Calculated results with some random noise added

Calculations on a nearest-neighbor pair of interstitial gallium and a scandium atom occupying a gallium site in wurtzite GaN with approximate HSE06 (remark: the host may rearrange around Sc_Ga–Ga_i(0)) yield a binding energy with pair and constituents neutral of 0.24 eV.